Read every value below as a machine-learned estimate of what the stated method would give, not as a calculation or measurement. Some random noise has been added.

Note that the ML-estimated HSE06 neutral-pair binding energy (positive when the pair is more stable than its separate neutral parts) for monolayer MoSe2 containing Ca occupying one Mo site and one P atom in place of a host Mo atom as nearest neighbours is about 0.8 eV.
Evaluating the pair binding energy for substitutional As on the Se site as a nearest neighbour of a single O interstitial in ZnSe (remark: all defects neutral) with ML-estimated HSE06 gives 1.4 eV.
System: substitutional Bi on the Zn site with the Cr-on-Zn substitution as its nearest neighbour in zinc-blende ZnTe; functional: ML-estimated HSE06; pair binding strength (energy by which the neutral pair lies below its separate neutral constituents): about 0.64 eV.
Evaluating the pairing energy (isolated neutral defects minus neutral pair, positive if bound) for substitutional Bi on the Mo site and Pt substituting for Te in adjacent positions in the monolayer MoTe2 lattice with ML-estimated HSE06 gives 1.2 eV.
For a system consisting of a pair of adjacent defects in zircon, ZrSiO4 comprising a vacancy on the Si sublattice and a single Bi atom replacing Zr, the ML-estimated HSE06 complex binding energy (sum of the two neutral formation energies minus that of the neutral pair) is 4.2 eV.
The pair binding strength (energy by which the neutral pair lies below its separate neutral constituents) for the nearest-neighbour configuration of La substituting for Mg and Cu at an interstitial site in rock-salt MgO, according to ML-estimated HSE06, is 0.69 eV.
Next is the defect formed when the Zr monovacancy captures an extra Au atom between lattice sites in ZrO2 (P21/c), where ML-estimated HSE06 puts the binding energy (energy released when two neutral defects form a neutral pair) at 6.2 eV.
The ML-estimated HSE06 number for the neutral complex binding energy of monolayer WS2 with the Te_S substitutional defect sitting right next to a single W adatom is 0.4 eV.
Entry for bixbyite Sc2O3 with the As_Sc substitutional defect sitting right next to the Mo-on-Sc substitution (remark: all defects neutral): ML-estimated HSE06 pairwise binding energy = about 1.12 eV.
